CuNaPS4 [I4/mcm, #140] by ML-r²SCAN+rVV10, without spin-orbit coupling, averaged at 300 K, over all directions => mean hole effective mass mh* 2.18 mₑ
Ba13Sr6P12O49 [I-4] by ML-r²SCAN => hole mass 23.3 mₑ
ZnCaO3 [R3, #146] by ML-r²SCAN => hole mass 4.8 mₑ
HgZn3Te4 [P-4m2] by ML-r²SCAN+rVV10 => hole mass 0.49 mₑ
Cd15Hg16SrO32 [C2/m, #12] by ML-r²SCAN => hole mass 1.94 mₑ
HfV2O7 [C2/c] by ML-r²SCAN => hole mass 5.4 mₑ
Ti2Pt2GeSi [Pmn21] by ML-r²SCAN => hole mass 1.30 mₑ
TcAgSr2O6 [Imm2, #44] by ML-r²SCAN => hole mass 1.97 mₑ
ordered CsCd0.5Zn0.5P [Ibam, #72] by ML-r²SCAN+rVV10 => hole mass 0.74 mₑ
SrMgS2 [C2/c, #15] by ML-HSE06 with spin-orbit coupling where it matters, averaged at 300 K, over all directions => ⟨mh*⟩ (HSE06) 1.28 mₑ
Ag22Mg3SBr24Cl2 [P212121, #19] by ML-r²SCAN+rVV10 => hole mass 2.23 mₑ
NiNa4TeO6 [P-1, #2] by ML-r²SCAN+U => hole mass 15.3 mₑ
CaGa3O13P3 [P21/m, #11] by ML-r²SCAN+U => hole mass 7.1 mₑ
Be2N3H3B2F4 [P3, #143] by ML-HSE06 with spin-orbit coupling where it matters, averaged at 300 K, over all directions => ⟨mh*⟩ (HSE06) 1.02 mₑ
Tl4Ge3I10 [P21, #4] by ML-r²SCAN+rVV10 => hole mass 0.62 mₑ
VZnKP6O18 [P1, #1] by ML-r²SCAN+U => hole mass 21.3 mₑ